Rough figures, taken from calculations and perturbed at random.

Note on LaSi on a CdSe(0001) substrate (remark: this method failed a lab check: a barrier's change between two contacts on one III–V crystal; this method failed a lab check: a barrier's change between two nitrides or other such compounds on Si or Ge): Schottky barrier height for holes with approximate r2SCAN with HSE06 band edges is about 1.76 eV.
This section concerns Y on Ca's site next to a vacancy of Ca in CaF2 (Fm-3m) (remark: the host may rearrange around Y_Ca–v_Ca(+1); the host may rearrange around v_Ca(0)), whose association energy for (Y(Ca)-V(Ca))⁺ from Y(Ca)⁺ + V(Ca)⁰ (positive means attraction) in approximate PBE0 is about 0.51 eV.
For R-3 CaSnF6(01-12) on P63/mmc LiNbO2(0001), the Ev(film) - Ev(substrate) at the approximate r2SCAN+rVV10 with HSE06 band edges level of theory is -6.10 eV.
For the Si0.5Ge0.5/Si(001) heterostructure with an interfacial Ge or Si atom replaced by B (1.69×10¹⁴ per cm²) (remark: the alloy is an ordered stand-in), the approximate HSE06 energy for Si-site substitution in the second Si0.5Ge0.5 atomic layer with respect to the main interfacial site is about 0.0 eV.
Note on the complex formed by an Y substitutional on Ca and an Y substitutional on Ca in fluorite calcium fluoride (remark: the host may rearrange around Y_Ca–Y_Ca(-1); the host may rearrange around Y_Ca–Y_Ca(-2)): (-/2-) charge transition level above the VBM with approximate HSE06 is about 9.83 eV.
Density functional theory with approximate HSE06 puts the metastable (0/-) charge transition level below the CBM for the complex formed by a C substitutional on O and a Si substitutional on Hf in baddeleyite-type hafnia at about 3.0 eV.
The predicted metastable (3+/2+) charge transition level above the VBM for the complex formed by a C substitutional on O and a Zr substitutional on Hf in o-hafnia (#29), using approximate r2SCAN, is 2.57 eV.
